According to ML-r2SCAN+rVV10, the (10-10) surface plane of Ba3PAs (space group P6_3/mmc, no. 194) (from the bulk band edges) has a CBM depth below vacuum of 2.16 eV.